Estimates, from a fitted model

Table. ML-estimated maximum zone-centre phonon frequency [cm⁻¹].
CsRuC2, 1800
MgCsF₃, 460
Pd₂Au, 190
MgMn2P3O8, 1100
Na₂CuW₂O₈, 950
Zr₂CsN₃, 700
Cs₂CuSe₄V, 360
CuEuSb₂, 170
CoAl₂S₄, 470
Y4Ag3Ge20, 250
FeLiSb, 300
Mg₂As₀.₁P₁.₉O₇, 1200
CdLa2O4, 550
InHF₂, 1800
BiFeAg₂S₄, 330
SePt₈, 190